These calculated values have been blurred a little, so none is exact.

[approximate r²SCAN] The transition level above valence band (+3/+2) for a C_N-Li_Al pair in wurtzite aluminum nitride (remark: C_N–Li_Al(+3) can rearrange into a lower defect; C_N–Li_Al(+2) has rearranged away from the named sites; C_N–Li_Al can rearrange into a lower defect) is about 0.30 eV.
With approximate HSE06, the binding energy (positive if they attract) (between neutral defects) for a P_Si-P_Si pair in diamond cubic silicon (Fd3̄m, cubic) is 0.12 eV.
At the approximate HSE06 level, the metastable transition level below conduction band (+2/+1) for a N_O-Y_Zr pair in zircon-type ZrSiO₄ (remark: the host may rearrange around N_O–Y_Zr(+1)) is 5.34 eV.
In approximate r²SCAN+rVV10 with HSE06 band edges, the electron barrier from the lower sheet into the upper associated with a CdCl₂/GaS heterobilayer is -0.2 eV.
Next is the Al₀.₂₅Ga₀.₇₅N/GaN(0001) heterojunction with an interfacial P_N defect (2.85×10¹⁴ cm⁻²), where approximate r²SCAN puts the energy relative to the main interface site (in place of N, in the second atomic layer of GaN) at about 0.0 eV.
For a Ga_Al-Nᵢ pair in wurtzite aluminum nitride, the binding energy (positive if they attract) (Ga_Al(0) + N_i(+2) → Ga_Al–N_i(+2)) at the approximate HSE06 level of theory is about 0.07 eV.
The entry for migration of the iron interstitial in β-gallium(III) oxide (charge state +2, unpaired electrons: 4) records the approximate r²SCAN upper bound on the migration barrier (in all three dimensions) as about 1.15 eV.
In this work, the segregation energy from the bulk for Al for Si in plane 1 (site 2, with 1 Ti, 2 Ge and 2 Si as neighbours) at a contact of amorphous Ti0.33(Si,Ge)0.67 on Si0.5Ge0.5, sample 2 at the approximate r²SCAN (Ansatz, on VASP's structure) level is about -0.32 eV.
When Cl as an interstitial at the interface of In0.5Al0.5As on InP(001) (1.43×10¹⁴ per cm²) (remark: a nearly equal site gives another shift) is treated with approximate HSE06, the segregation energy (from the interior of In0.5Al0.5As) is 0.10 eV.
What does approximate HSE06 give for the binding energy (positive if they attract) (between neutral defects) of a Ge_Si-Ge_Si pair in 4H-silicon carbide (P6₃mc, hexagonal)? 0.4 eV.
Here the binding energy (positive if they attract) (between neutral defects) for a Ga_Si-Ga_Si pair in silicon-I is given by approximate HSE06 as 1.1 eV.
Within approximate r²SCAN, the transition level above valence band (+2/+1) for a Sr_Hf-Ta_Hf pair in monoclinic ordered Hf₀.₅Zr₀.₅O₂ (Pc, monoclinic, long-range-ordered alloy) (remark: the host may rearrange around Sr_Hf–Ta_Hf(+2); the host may rearrange around Sr_Hf–Ta_Hf(+1)) comes to about -0.08 eV.
This section concerns a F_O-Na_Mg pair in rock-salt magnesia, whose binding energy (positive if they attract) (between neutral defects) in approximate HSE06 is about 7.44 eV.
For vacancy-assisted diffusion of substitutional tin on gallium sites in zinc-blende gallium(III) arsenide (charge state -2), the migration barrier (in all three dimensions) expected from approximate HSE06 is 1.8 eV.
Question: For interstitial H in rhombohedral LaAlO3 (R-3c), what is the metastable transition level above valence band (+1/0) in approximate r²SCAN? Answer: 4.4 eV.
Approximate r²SCAN (VASP, unrelaxed, k points: 4) predicts the segregation energy from the bulk for P for Ge in plane 3 (site 2, with 3 Ge and 1 Si as neighbours) at a contact of amorphous Ni0.50(Si,Ge)0.50 on Si0.5Ge0.5, sample 3 to be -0.8 eV.
